Machine-learning estimates, not calculations

monoclinic hafnia (P21/c), F-P pair (F_O–P_O) by ML-estimated hybrid DFT (HSE06) -> binding energy (positive if they attract) (F_O(+1) + P_O(-1) → F_O–P_O(0)) 0.52 eV
4H-SiC (P63mc), interstitial F next to interstitial N by ML-predicted hybrid DFT (HSE06) -> binding energy (positive if they attract) (between neutral defects) 2.77 eV
aluminum nitride, Nb-Cr pair (Nb_Al–Cr_i) by ML-hybrid DFT (HSE06) (remark: shallow levels aren't counted) -> transition level below conduction band (0/-1) 0.62 eV